Rough figures, taken from calculations and perturbed at random

We ran approximate HSE06 on the nearest-neighbour pair of La on the Hf sublattice and Al substituting for Hf in polar orthorhombic HfO2 in Pca21 (remark: the host may rearrange around Al_Hf–La_Hf(0)) and found that its thermodynamic charge transition level (0/-2) from the valence band is 1.6 eV.

We ran approximate HSE06 on the nearest-neighbour configuration of the Ge-on-Ga substitution and one Fe atom in place of a host Ga atom in β-Ga2O3 and found that its transition level above valence band (+2/+1) is 0.62 eV.